| crystal | space group | system | method | remark | result |
|---|---|---|---|---|---|
| Fm-3m CaF2(110) on Pnma LaInO3(110) | - | - | ML-r²SCAN+rVV10 with HSE06 band edges | - | valence band step from LaInO3 to CaF2 -3.1 eV |
| Mg16Co3NiAg4 | P63mc | - | ML-r²SCAN | - | estimated E_g 0.0 eV |
| Sc3In on Ga2AsP(001) | - | - | ML-r²SCAN | - | interfacial energy -1.7 J m⁻² |
| K2NaCd2S3O13 | P3, no. 143 | - | ML-HSE06 | - | ion-clamped dielectric constant 2.5 |
| copper(II) metasilicate | C2/c, no. 15 | silicon self-interstitial (Si_i), in the growth limit that most favours this defect | ML-r²SCAN with HSE06 band edges | further charges may be stable | formation energy for E_F in the middle of the band gap 5.8 eV |
| AuIn2(111)/single-layer MoSi2N4 | - | - | ML-r²SCAN+rVV10 with HSE06 band edges | this method failed a lab check | Schottky barrier to the conduction band 0.3 eV |
| BaMg2Bi2 | P-3m1 | Yb on Mg's site | ML-r²SCAN+rVV10 with HSE06 band edges | further charges may be stable | (+/0) thermodynamic transition level above the valence band edge 0.0 eV |
| elemental tantalum | Im-3m, no. 229 | dilute limit of Mn doping | ML-r²SCAN | - | heat of solution with respect to the pure elemental solute 0.3 eV |
| TiAgMg4 | Pmmm | - | ML-r²SCAN | - | compression modulus 57 GPa |
| Li2AlNbO4 | P63/mmc, no. 194 | oxygen diffusion via vacancies, ion charge: -2, path: the easiest | ML-r²SCAN on a learned potential's paths | - | E_m 1.9 eV |
| NaLiN6O16 | Cmcm, no. 63 | nitrogen vacancy defect (v_N) | ML-HSE06 | further charges may be stable | (+/0) thermodynamic transition level above the valence band edge 1.7 eV |
| KRbCa2Mo2H2O10 | P-1, no. 2 | - | ML-r²SCAN+rVV10 | - | compression modulus 43 GPa |